At the ML-r2SCAN with HSE06 band edges level, La2Sn5 deposited on c-BN(001) (remark: this method failed a lab check) shows an n-type Schottky barrier of 3.68 eV.
At the ML-r2SCAN meta-GGA level, paired Ga-on-Pd and Pd-on-Ga antisites in AgPdGa3 (I4mm) (charge: 0) shows a formation energy of a pair of neighbouring anti-site defects of 0.74 eV.
According to ML-r2SCAN+U, CaMnF6 (Fm-3m) has a hole effective mass mp* of 7.5 m0.
At the ML-r2SCAN+rVV10 level, amorphous Sn72Hf21Ga7 oxide (remark: a learned potential made the glass) shows a density of 7.10 g/cm^3.
According to ML-r2SCAN meta-GGA, amorphous Co0.64Al0.09B0.27 alloy (remark: a learned potential made the glass) has an energy of formation from the elements of -0.06 eV/atom.
According to ML-r2SCAN+rVV10 with HSE06 band edges, monolayer tin monosulfide in contact with iron(100) (remark: this method failed a lab check) has an n-type Schottky barrier of 0.76 eV.
At the ML-r2SCAN+rVV10 level, a-Ag0.68Sb0.23S0.09 (remark: a learned potential made the glass) shows an energy of formation from the elements of 0.10 eV/atom.
At the ML-r2SCAN with HSE06 band edges level, WIr3 deposited on zinc oxide (0001) (remark: this method failed a lab check) shows an n-type Schottky barrier of 0.31 eV.
At the ML-HSE06 hybrid DFT level, Lu4HfZr10SiO30 (I-42m) shows an estimated electronic band gap of 5.62 eV.
According to ML-r2SCAN meta-GGA, the (001) surface plane of Na3NiNb2Sb2O12 (P-1) has an O adsorption energy (r2SCAN) of 1.90 eV.
According to ML-r2SCAN+rVV10, amorphous As32Si13S37Te18 (remark: a learned potential made the glass) has an elastic modulus (E) of 16.0 GPa.
At the ML-r2SCAN+rVV10 level, amorphous Si45Sb3Sn5Te47 (remark: a learned potential made the glass) shows an elastic modulus (E) of 29.5 GPa.